Surrogate-model predictions for materials that may not exist.

## MgZrN2 (space group I4_1/amd), Nb_Zr defect, defect formation energy minimized over growth conditions
ML-r2SCAN with HSE06 band edges results
remark: further charges may be stable
E_form (E_F at midgap): -0.3 eV

## In0.1875Ga0.8125As–Al0.875Ga0.125As0.6875Sb0.3125 heterointerface, coherently strained to (001)-oriented In0.77Ga0.23P
ML-HSE06 with spin–orbit coupling results
remark: this method failed a lab check
conduction band offset ΔE_c (positive if lower in In0.1875Ga0.8125As): 0.6 eV

## V7Ni7B8C8 (space group P2/m)
ML-r²SCAN results
estimated bandgap energy: 0.0 eV

## Rb2CaGeO4 (space group I-42m)
ML-r2SCAN+rVV10 results
estimated bandgap energy: 4.1 eV